Learned estimates of DFT results for possibly hypothetical materials (not simulated directly)

- Hg$_{2}$PCl (R$\bar{3}$m, rhombohedral), temperature: 300 K: ML-r2SCAN+rVV10 κ$_{lat}$ without phonon-isotope scattering 0.97 W/(m·K)
- YAsO4 (I41/amd), temperature: 300: ML-r2SCAN average LTC at room temperature excluding isotope scattering, from r2SCAN Boltzmann transport calculations 13.2 W/(m·K)